Please note that all values here are machine-learned estimates of the indicated method's results, not actual calculations or measurements. Some random noise has been added.

With exchange and correlation described by estimated r2SCAN, the work of adhesion (energy per area to part the interface into relaxed surfaces, leaving the impurity where the energy is lower) for the Co(0001)/Al-ended Ti2AlN(0001) (211 MAX structure) junction incorporating F at a dose of 8.7e14 cm^-2 (remark: not checked against measurements) is 2.9 J/m2.
The relaxed work of separation for Fe(110) on O-ended delafossite-type PdCoO2(0001) with a sheet density of 5.8e14 Si atoms per cm² trapped beneath the film (remark: not checked against measurements), according to estimated r2SCAN, is about 2.9 J/m2.
Evaluating the relaxed work of separation (impurity left on the energetically preferred surface) for Cu(111) on MoB2(10-14) (rhombohedral MoB2 structure) with S at a dose of 4.3e14 cm^-2 where the two meet (remark: not checked against measurements) with estimated r2SCAN gives 1.13 J/m2.
The estimated r2SCAN+rVV10 value of the work of adhesion (energy per area to part the interface into relaxed surfaces, leaving the impurity where the energy is lower) for Sr(111) on TaN-ended Ta2N(-12-11) (ε-Fe2N structure) with a sheet density of 4.9e14 B atoms per cm² trapped beneath the film (remark: this method has passed no lab check, and failed one on pairs that react) is 2.6 J/m².
For a layer of Cd(0001) on a substrate of ZrO2(111) (baddeleyite structure) with a sheet density of 1.3e15 C atoms per cm² sandwiched between them (remark: not checked against measurements), the separation energy per unit area (after relaxation, impurity kept on the side that minimizes the energy) expected from estimated r2SCAN is about 0.17 J/m².
The predicted relaxed film-substrate work of separation for a layer of Nb(110) on a substrate of Ta-ended CuAl2-type Ta2B(001) with 9.0e14 F atoms per square centimetre sandwiched between them (remark: this method has passed no lab check, and failed one on pairs that react), using estimated r2SCAN+rVV10, is about 1.65 J/m2.
Evaluating the relaxed film-substrate work of separation for Ir(111)/PtCoO2(01-12) (delafossite structure) with 11.6 atoms of N per square nanometre between film and substrate (remark: this method has passed no lab check, and failed one on pairs that react) with estimated r2SCAN+rVV10 gives 0.9 J/m².
The estimated r2SCAN number for the film-substrate work of separation (including relaxation, with the impurity remaining on the surface where it is more stable) of a film of Cu(111) on TaN-ended ε-TaN-type TaN(11-21) with an amount of F equivalent to 2/3 ML at the interface (remark: not checked against measurements) is 0.1 J/m2.
We report the estimated r2SCAN+rVV10 work of separation (relaxed, with the impurity staying on whichever surface gives the lower energy) for AgMg(110) on CoSi2(111) (fluorite structure) with 8.2 atoms of O per square nanometre trapped beneath the film (remark: this method has passed no lab check, and failed one on pairs that react) as about 2.47 J/m².
Our estimated r2SCAN estimate of the interfacial work of separation (both surfaces relaxed, impurity retained by the one that binds it more strongly) for the Sn(100)/HfSi2(111) (C49 structure) stack with an amount of B equivalent to 0.50 ML between the layers (remark: not checked against measurements) is 0.9 J/m2.
Note that the estimated r2SCAN separation energy per unit area (after relaxation, impurity kept on the side that minimizes the energy) for a layer of Au(111) on a substrate of RuO2(100) (rutile structure) with 3.1 atoms of Cr per square nanometre sandwiched between them (remark: not checked against measurements) is 0.4 J/m2.
If you need the relaxed interfacial work of separation for RuAl(110) bonded to YF3(001) (β-YF3 structure) with B at a dose of 8.0e14 cm^-2 in between (remark: this method failed a lab check: a work of adhesion's change between two substrates), estimated r2SCAN+rVV10 gives about 0.60 J/m2.
With the estimated r2SCAN functional, the relaxed separation energy per unit area for an overlayer of CuZn(110) on Mg-ended KMgF3(001) (cubic perovskite structure) with F impurities at 7.4e14 cm⁻² at the buried interface (remark: not checked against measurements) works out to 0.7 J/m².
